Machine-learning estimates, not calculations

Within ML-estimated r2SCAN+rVV10, NiSi(111) [Pnma] deposited on MoSe₂(0001) [P6₃/mmc] (remark: this method failed a lab check: work of separation) is found to have a work of separation of 1.09 J/m². SiGe(110) [F4̄3m] deposited on BaWO₄(001) [I4₁/a] was studied in ML-estimated r2SCAN+rVV10, where its work of separation equals 0.77 J/m². YB₂(101̄1) [P6/mmm] deposited on AlF₃(0001) [R3̄c] was studied in ML-estimated r2SCAN+rVV10 (remark: this method failed a lab check: work of separation), where its work of separation equals 1.33 J/m². Ni₃B(001) [Pnma] deposited on Ta₂Se(001) [P4/nmm] was studied in ML-estimated r2SCAN+rVV10, where its work of separation equals 1.53 J/m². Within ML-estimated r2SCAN+rVV10, Na(100) [Im3̄m] deposited on GeSe(100) [Pnma] (remark: this method failed a lab check: work of separation) is found to have a work of separation of 0.67 J/m². Pm-3m RuAl(100) on P63/mmc K3Sb(0001) was studied in ML-estimated r2SCAN+rVV10 (remark: this method failed a lab check: work of separation), where its work of separation equals 1.63 J/m². Within ML-estimated r2SCAN+rVV10, YVO₄(100) [I4₁/amd] deposited on InSb(110) [F4̄3m] is found to have a work of separation of 0.63 J/m². PtCoO₂(0001) [R3̄m] deposited on PrMg₂(111) [Fd3̄m] was studied in ML-estimated r2SCAN+rVV10, where its work of separation equals 5.35 J/m².